Estimates, from a fitted model

Each compound, then its ML-estimated Vickers hardness H_V [gigapascals]
Fe₀.₉Co₀.₁Cu₀.₀₁As₀.₉₈SeS₀.₀₁: 7.0
Zr₅.₉₅Sn₀.₈₅Te₂.₁₄Se₀.₀₆: 5.9
Al₀.₄B₀.₆H₁.₈₈: 2.73
RhNdCuS₃: 3.13
EuDyCuS₃: 2.31
Gd₂SiRe₅: 8.8
ZnTiTe₃: 1.79
La₂.₂₃Dy₀.₇₇NbO₇: 6.7